# Neural-network predictions for materials that may not exist

Calculations on NaLi2LaCl6 (P6_3/mmc) with ML-r²SCAN+SOC yield a valence spin splitting of 0.00 meV.
Calculations on NH4AsSn2 (P21/c) with ML-r²SCAN+SOC yield a valence spin splitting of 0.00 meV.